Estimated by a model fitted to DFT

estimated HSE06 gives a Ca_Si-S_O pair in quartz (O2Si) (P3221, No. 154) (remark: shallow levels aren't counted) a (0/-) charge transition level below the CBM of 3.92 eV.
ML-predicted HSE06 gives Cl on S's site next to Sc on W's site in 2H-WS2 (P63/mmc) (remark: shallow levels aren't counted) a (0/-) charge transition level below the CBM of 1.33 eV.
estimated HSE06 gives a Ta_Hf-W_Hf pair in monoclinic HfO2 (P21/c, No. 14) (remark: shallow levels aren't counted) a (2-/3-) charge transition level below the CBM of 0.17 eV.
surrogate HSE06 predicts that a Sb_C-Sb_C pair in C (Fd-3m, No. 227) (remark: shallow levels aren't counted) has a (2+/0) charge transition level below the CBM of 0.98 eV.
ML-HSE06 gives an O_As-P_Ga pair in zinc-blende AsGa (remark: shallow levels aren't counted) a (+/-) charge transition level below the CBM of 0.14 eV.
ML-predicted HSE06 predicts that an Al_Hf-P_Si pair in zircon-type HfO4Si (remark: shallow levels aren't counted) has a donor ionization energy (+/0) of 6.81 eV.
estimated HSE06 gives a Ta_Zr-Ta_Zr pair in m-O2Zr (remark: shallow levels aren't counted) a donor ionization energy (+/0) of 0.69 eV.
surrogate HSE06 gives a S_N-O_i pair in wurtzite GaN (P63mc, No. 186) (remark: shallow levels aren't counted) a (+/-) charge transition level below the CBM of 1.2 eV.
ML-estimated HSE06 gives N on O's site next to interstitial K in HfZrO4 (Pc) (an ordered alloy) (remark: shallow levels aren't counted) a (6+/4+) charge transition level below the CBM of 4.52 eV.
estimated HSE06 predicts that a B_C-N_i pair in 4H-CSi (remark: shallow levels aren't counted) has a (-/2-) charge transition level below the CBM of 0.28 eV.
estimated HSE06 predicts that Sb on Ge's site next to interstitial N in diamond-cubic Ge (Fd-3m) (remark: shallow levels aren't counted) has a donor ionization energy (+/0) of 0.56 eV.
estimated HSE06 predicts that a Si_O-Cu_i pair in alpha-quartz GeO2 (remark: shallow levels aren't counted) has a (5+/3+) charge transition level below the CBM of 4.69 eV.
surrogate HSE06 gives a C_O-Ga_O pair in cubic O3Y2 (Ia-3, No. 206) (remark: shallow levels aren't counted) a donor ionization energy (+/0) of 2.03 eV.
ML-HSE06 gives a Li_Be-Zn_Be pair in wurtzite BeO (remark: shallow levels aren't counted) a (-/3-) charge transition level below the CBM of 0.63 eV.
ML-estimated HSE06 predicts that an Ag_Al-H_i pair in wurtzite AlN (P63mc, No. 186) (remark: shallow levels aren't counted) has a (0/-) charge transition level below the CBM of 4.08 eV.
estimated HSE06 gives a C_Al-Cd_Al pair in α-Al2O3 (R-3c, No. 167) (remark: shallow levels aren't counted) a (3+/2+) charge transition level below the CBM of 7.98 eV.
ML-HSE06 gives an In_Ge-Cr_i pair in zinc-blende GeSi (ordered alloy) (remark: shallow levels aren't counted) a donor ionization energy (+/0) of 0.64 eV.
ML-predicted HSE06 predicts that Mg on Ti's site next to Zn on Ti's site in anatase TiO2 (I41/amd) (remark: shallow levels aren't counted) has a (2-/4-) charge transition level below the CBM of 2.11 eV.
surrogate HSE06 predicts that a Ga_Sn-Zr_Sn pair in tetragonal rutile O2Sn (remark: shallow levels aren't counted) has a (0/-) charge transition level below the CBM of 1.98 eV.
ML-predicted HSE06 predicts that a Sn_Si-V_N pair in beta-N4Si3 (P63/m, No. 176) (remark: shallow levels aren't counted) has a donor ionization energy (+/0) of 3.22 eV.